Estimates, from a fitted model

# ML-estimated band gap E_g [eV]; ML-estimated high-frequency dielectric constant; ML-estimated volume per atom [Å³/atom]; ML-estimated bulk modulus [gigapascals]; ML-estimated formation enthalpy [eV/atom]
magnesium gallium oxide Mg<sub>0.1</sub>Ga<sub>1.9</sub>O<sub>3</sub>: 5.08, 3.50, 10.47, 189, -2.30
monoclinic Ba(I<sub>3</sub>)Br (space group P2<sub>1</sub>/m, no. 11): 2.49, 4.41, 41.1, 16.7, -1.43
CeB5SbH6O14: 3.49, 2.64, 10.25, 48.5, -2.14
Cs<sub>2</sub>PbBr<sub>5.56</sub>I<sub>0.44</sub>: 2.27, 3.74, 37.7, 12.0, -1.33
terbium neodymium sulfide Tb<sub>3</sub>NdS<sub>6</sub>: 2.29, 6.8, 22.8, 80, -2.36
gold copper lanthanum sulfide AuCu<sub>3</sub>LaS<sub>4</sub>: 1.29, 8.8, 19.02, 70, -0.85
Ba<sub>2</sub>Sb<sub>2</sub>S<sub>5</sub>: 2.06, 6.7, 28.0, 29.6, -1.27
LaTaCo<sub>2</sub>Si<sub>3</sub>N<sub>8</sub>: 2.27, 5.9, 11.62, 174, -1.08
cubic calcium sodium antimonide CaNaSb (space group F-43m, no. 216): 1.39, 7.5, 29.9, 32.9, -0.91
cadmium copper phosphide CdCuP: 0.80, 16.4, 16.83, 86, -0.17
Sr3TiV0.7Fe0.3O6.76: 1.34, 4.77, 12.91, 137, -3.17
triclinic CuEu(PS<sub>3</sub>)<sub>2</sub> (space group P-1, no. 2): 2.14, 5.7, 21.6, 33.7, -0.86
YCu<sub>3</sub>Se<sub>2.55</sub>S<sub>0.45</sub>: 1.09, 9.2, 19.32, 69, -0.92
Mn4Ta1.8V0.2O9: 3.12, 4.45, 11.65, 150, -2.53
In3Ag3Cd2S8: 1.91, 5.8, 24.4, 53, -0.58
Ta<sub>6</sub>BiClO<sub>16</sub>: 3.65, 5.0, 12.92, 172, -2.83
PtNF: 1.58, 7.5, 13.03, 68, -0.28
Pb2.6Sn0.4O4: 2.51, 5.4, 17.48, 44.0, -1.24
cesium potassium scandium bromide Cs<sub>2</sub>KScBr<sub>6</sub>: 4.23, 2.94, 37.1, 15.3, -2.10
Yb0.4Er0.6FeO3: 1.96, 5.2, 11.21, 171, -2.83
lanthanum zinc indium antimonide LaZn<sub>3</sub>InSb<sub>4</sub>: 0.27, 18.2, 27.0, 51, -0.40
Al<sub>0.64</sub>In<sub>0.13</sub>Ga<sub>0.23</sub>O<sub>0.1</sub>N<sub>0.9</sub>: 4.01, 4.40, 11.35, 179, -1.34
Tb(AgTe)<sub>3</sub>: 0.60, 10.8, 26.9, 44.3, -0.64
rubidium silver niobium chloride RbAgNb<sub>3</sub>Cl<sub>9</sub>: 1.25, 4.98, 23.9, 26.9, -1.51
lithium tantalum selenide Li<sub>3</sub>TaSe<sub>4</sub>: 3.00, 3.85, 26.2, 12.2, -1.14
barium hafnium manganese antimonide Ba<sub>2</sub>HfMn<sub>2</sub>Sb<sub>4</sub>: 0.26, 13.0, 30.1, 41.4, -0.81
SrBiO2F: 3.44, 3.83, 16.86, 57, -2.53
lutetium gallium oxide LuGaO<sub>3</sub>: 4.55, 3.67, 11.96, 187, -3.11
Cs2WO1.91Cl4.09: 3.11, 2.81, 27.9, 11.4, -1.92
monoclinic rubidium niobium silver selenide Rb<sub>3</sub>Nb<sub>2</sub>Ag<sub>3</sub>Se<sub>8</sub> (space group C2/c, no. 15): 1.85, 5.3, 30.0, 17.5, -0.87
orthorhombic Al<sub>2</sub>(SeO<sub>3</sub>)<sub>2</sub>(SeO<sub>4</sub>) (space group Cmc2<sub>1</sub>, no. 36): 5.47, 3.15, 12.90, 38.9, -1.74
NaCa6MgGa4Sb9: 0.62, 12.0, 27.9, 40.7, -0.73